Estimates from a network trained on simulations for possibly hypothetical materials (not first-principles results)

With ML-r²SCAN+rVV10, we obtain for CaY2Se4 (Cm) a rigidity modulus of 29.3 GPa.
With ML-r²SCAN+U, we obtain for C10H14MnO12 (C2/c) a rigidity modulus of 11.5 GPa.
With ML-r2SCAN, we obtain for Sr3H5At (Cmcm) a rigidity modulus of 21.5 GPa.
With ML-r2SCAN, we obtain for SrPdSn2Ge (I4mm) a rigidity modulus of 26.7 GPa.
With ML-LDA, we obtain for AuGeCu (Pmn2_1) a rigidity modulus of 32.3 GPa.
Calculations on RbLi2Au4 (P4/mmm) with ML-r2SCAN yield a rigidity modulus of 17.5 GPa.
With ML-r2SCAN, we obtain for Li2PdH4 (Cmce) a rigidity modulus of 25.3 GPa.
Calculations on CsNaMg2PdTe3 (P2_1/m) with ML-r²SCAN+rVV10 yield a rigidity modulus of 11.5 GPa.